A fitted model's guesses for real and hypothetical materials (not first-principles results)

Task: estimate the ML-r²SCAN+rVV10 with HSE06 band edges result for Cu at the In position (Cu_In) in InGa2As3 (Cc) (under the most favorable growth conditions for the defect) (remark: further charges may be stable).
Answer: formation energy ΔE_f with the Fermi level at the center of the bandgap 1.01 eV

Task: estimate the ML-r²SCAN+rVV10 with HSE06 band edges result for O at the Sb position (O_Sb) in Ba5Sb4 (Cmce) (under the most favorable growth conditions for the defect) (remark: further charges may be stable).
Answer: formation energy ΔE_f with the Fermi level at the center of the bandgap 1.76 eV